Machine-learning estimates, not calculations

- gallium mononitride, sodium at an interstitial site neighboring oxygen at an interstitial site: ML-HSE06 hybrid DFT binding energy (positive if they attract) (Na_i(+1) + O_i(-2) → Na_i–O_i(-1)) 1.39 eV